Estimated by a model fitted to DFT

estimated DFT (r2SCAN) gives vacancy-mediated tellurium diffusion on the iridium sublattice in Ir (iridium) a migration barrier of 2.46 eV.
ML-hybrid DFT (HSE06) predicts that interstitial chromium diffusion in GaN (gallium nitride) (+1 charge state) has a migration barrier of 1.43 eV.
ML-predicted hybrid DFT (HSE06) predicts that interstitial nickel diffusion in monoclinic zirconia (+3 charge state) has a migration barrier of 3.25 eV.
ML-predicted DFT (r2SCAN) predicts that interstitial barium diffusion in polar orthorhombic hafnium oxide (+2 charge state) has a migration barrier of 2.08 eV.
surrogate hybrid DFT (HSE06) predicts that P on La's site next to interstitial Co in hexagonal La2O3 in P-3m1 has a binding energy (positive if they attract) (P_La(-2) + Co_i(+1) → P_La–Co_i(-1)) of 1.64 eV.
ML-estimated DFT (r2SCAN) gives vacancy-mediated tellurium diffusion on the oxygen sublattice in β-gallium oxide (neutral) a migration barrier of 3.82 eV.
estimated hybrid DFT (HSE06) predicts that Hf on Al's site next to Y on Al's site in alpha-Al2O3 in R-3c has a binding energy (positive if they attract) (Hf_Al(+1) + Y_Al(0) → Hf_Al–Y_Al(+1)) of 0.19 eV.
ML-estimated hybrid DFT (HSE06) gives a defect pair of an indium-for-silicon substitution and a sodium-for-silicon substitution in β-silicon nitride in P6_3/m, #176 (remark: shallow levels aren't counted) a transition level above valence band (-1/-2) of 1.45 eV.
surrogate hybrid DFT (HSE06) predicts that a defect pair of a tungsten-for-indium substitution and an oxygen vacancy defect in c-indium oxide (remark: shallow levels aren't counted) has a transition level above valence band (+3/+2) of 2.29 eV.
ML-estimated hybrid DFT (HSE06) gives Li on Be's site next to W on Be's site in wurtzite BeO in P63mc a binding energy (positive if they attract) (Li_Be(-1) + W_Be(0) → Li_Be–W_Be(-1)) of 0.28 eV.
ML-predicted hybrid DFT (HSE06) gives a defect pair of a silver-for-zinc substitution and a strontium-for-zinc substitution in ZnO (zinc oxide) (remark: shallow levels aren't counted) a transition level above valence band (+1/0) of 0.27 eV.
surrogate DFT (r2SCAN) gives interstitial beryllium diffusion in ZnTe (zinc telluride) (neutral) a migration barrier of 0.62 eV.
ML-predicted hybrid DFT (HSE06) gives a defect pair of a carbon-for-nitrogen substitution and a manganese-for-aluminum substitution in AlN (aluminum nitride) (remark: shallow levels aren't counted) a transition level above valence band (-1/-2) of 3.82 eV.
ML-predicted hybrid DFT (HSE06) predicts that a defect pair of a lutetium-for-titanium substitution and interstitial cobalt in anatase titanium dioxide has a binding energy (positive if they attract) (Fermi level at the conduction band's bottom) of 0.13 eV.
ML-hybrid DFT (HSE06) gives a defect pair of an aluminum-for-silicon substitution and a beryllium-for-silicon substitution in 3C-silicon carbide in F-43m, #216 a binding energy (positive if they attract) (between neutral defects) of 0.19 eV.
ML-predicted DFT (r2SCAN) gives interstitial arsenic diffusion in Si (silicon) (neutral) a migration barrier of 0.31 eV.
surrogate DFT (r2SCAN) gives O migration by the interstitial mechanism in GaP in F-43m (zinc-blende, charge -2) a migration barrier of 1.76 eV.
estimated hybrid DFT (HSE06) gives a vacancy of Ge next to interstitial Fe in alpha-quartz GeO2 in P3121 (remark: shallow levels aren't counted) a transition level above valence band (+1/0) of 2.61 eV.
ML-predicted hybrid DFT (HSE06) predicts that interstitial molybdenum diffusion in orthorhombic disilicon dinitride oxide (+3 charge state) has a migration barrier of 0.96 eV.
ML-estimated hybrid DFT (HSE06) gives a defect pair of a nitrogen-for-selenium substitution and interstitial fluorine in ZnSe (zinc selenide) a binding energy (positive if they attract) (N_Se(-1) + F_i(+1) → N_Se–F_i(0)) of 1.31 eV.
ML-estimated hybrid DFT (HSE06) gives Ca on Ga's site next to Ga on Sb's site in zinc-blende GaSb in F-43m a binding energy (positive if they attract) (Ca_Ga(-1) + Ga_Sb(0) → Ca_Ga–Ga_Sb(-1)) of 0.44 eV.
estimated hybrid DFT (HSE06) predicts that a defect pair of an antimony-for-boron substitution and interstitial nitrogen in h-boron nitride in P6_3/mmc, #194 has a binding energy (positive if they attract) (Sb_B(+1) + N_i(0) → Sb_B–N_i(+1)) of 3.52 eV.
estimated hybrid DFT (HSE06) gives a defect pair of a chlorine-for-arsenic substitution and a gallium vacancy defect in GaAs (gallium arsenide) a binding energy (positive if they attract) (Cl_As(+2) + v_Ga(-3) → Cl_As–v_Ga(-1)) of 2.7 eV.
surrogate hybrid DFT (HSE06) predicts that a defect pair of a lithium-for-zinc substitution and an yttrium-for-indium substitution in InGaZnO4 (IGZO) in P2/m, #10 (long-range-ordered alloy) has a binding energy (positive if they attract) (Li_Zn(+1) + Y_In(0) → Li_Zn–Y_In(+1)) of 0.12 eV.